Estimates for ideal, clean interfaces

Within ML-predicted r²SCAN+rVV10, the Ti(0001) (P6_3/mmc)/PbI2(0001) (P6_3mc) [4H polytype] interface (remark: this method failed a lab check: work of separation) is found to have an ideal work of separation (W_sep) of 1.51 J/m².
Within ML-predicted r²SCAN+rVV10, the Fe(110) (Im-3m)/Au(110) (Fm-3m) interface is found to have an ideal work of separation (W_sep) of 3.46 J/m².
Within ML-predicted r²SCAN+rVV10, the Au(110) (Fm-3m)/Ni3C(01-12) (R-3c) interface is found to have an ideal work of separation (W_sep) of 3.24 J/m².
R-3m Sr3V2O8(01-12) on Fm-3m K2Pt(110) was studied in ML-predicted r²SCAN+rVV10, where its ideal work of separation (W_sep) equals 1.01 J/m².
Within ML-predicted r²SCAN+rVV10, a film of Al3Sc(111) on TaN(10−11) (ε-TaN structure) (remark: this method has passed no lab check, and failed one on pairs that react) is found to have a separation work of 2.72 J/m².
Within ML-predicted r²SCAN+rVV10, the Cu2ZnSnS4(001) (I-4)/Ba4As2O(001) (I4/mmm) interface is found to have an ideal work of separation (W_sep) of 2.11 J/m².
the TaSi2(10-10) (P6_422)/SiO2(100) (P4_12_12) interface was studied in ML-predicted r²SCAN+rVV10 (remark: this method failed a lab check: work of separation), where its ideal work of separation (W_sep) equals 2.96 J/m².
Within ML-predicted r²SCAN+rVV10, the Zr(0001) (P6_3/mmc)/SrIn2P2(0001) (P6_3/mmc) interface (remark: this method failed a lab check: work of separation) is found to have an ideal work of separation (W_sep) of 2.58 J/m².
Within ML-predicted r²SCAN+rVV10, the MoTe2(001) (P2_1/m)/LuVO4(100) (I4_1/amd) interface (remark: this method failed a lab check: work of separation) is found to have an ideal work of separation (W_sep) of 0.38 J/m².
the AlNbO4(001) (C2/m)/MoS2(0001) (P6_3/mmc) interface was studied in ML-predicted r²SCAN+rVV10, where its ideal work of separation (W_sep) equals 0.35 J/m².
Pnma Li3PO4(101) on Pnma SrHfO3(010) was studied in ML-predicted r²SCAN+rVV10, where its ideal work of separation (W_sep) equals 1.28 J/m².
Within ML-predicted r²SCAN+rVV10, Pnma Ni3B(001) on I4/mcm BaTe2(112) (remark: this method failed a lab check: work of separation) is found to have an ideal work of separation (W_sep) of 1.97 J/m².
Within ML-predicted r²SCAN+rVV10, the W5Si3(110) (I4/mcm)/LiAlSi(110) (F-43m) interface (remark: this method failed a lab check: work of separation) is found to have an ideal work of separation (W_sep) of 2.88 J/m².
Pm-3m Ba3SnO(110) on P63/mmc Nb2GaC(0001) was studied in ML-predicted r²SCAN+rVV10, where its ideal work of separation (W_sep) equals 1.58 J/m².
the Cd(10-11) (P6_3/mmc)/La(0001) (P6_3/mmc) interface was studied in ML-predicted r²SCAN+rVV10, where its ideal work of separation (W_sep) equals 2.02 J/m².
the Cu(110) (Fm-3m)/PdAs2(100) (Pa-3) interface was studied in ML-predicted r²SCAN+rVV10, where its ideal work of separation (W_sep) equals 2.22 J/m².
the Ti5Si4(101) (P4_12_12)/Pt2Ge(10-10) (P-62m) interface was studied in ML-predicted r²SCAN+rVV10, where its ideal work of separation (W_sep) equals 4.23 J/m².
Within ML-predicted r²SCAN+rVV10, F-43m GaP(111)B on P63/m Si3N4(0001) is found to have an ideal work of separation (W_sep) of 2.55 J/m².
Within ML-predicted r²SCAN+rVV10, the PdCu3(100) (Pm-3m)/K(100) (Im-3m) interface is found to have an ideal work of separation (W_sep) of 1.27 J/m².
Within ML-predicted r²SCAN+rVV10, the TaN(11-20) (P-62m)/PrMg(110) (Pm-3m) interface is found to have an ideal work of separation (W_sep) of 2.82 J/m².
Within ML-predicted r²SCAN+rVV10, C2/m CoGe(100) on P42/nmc HfO2(001) (remark: this method failed a lab check: work of separation) is found to have an ideal work of separation (W_sep) of 0.84 J/m².
Within ML-predicted r²SCAN+rVV10, the Fe3Al(100) (Fm-3m)/ScPdSb(100) (F-43m) interface (remark: this method failed a lab check: work of separation) is found to have an ideal work of separation (W_sep) of 2.52 J/m².
Within ML-predicted r²SCAN+rVV10, the Ca(100) (Fm-3m)/GaAs(110) (F-43m) interface (remark: this method failed a lab check: work of separation) is found to have an ideal work of separation (W_sep) of 1.79 J/m².
a film of Rh(001) on ZnTiO3(10−14) (ilmenite type) was studied in ML-predicted r²SCAN+rVV10 (remark: this method failed a lab check: a work of adhesion's change between two substrates), where its separation work equals 1.57 J/m².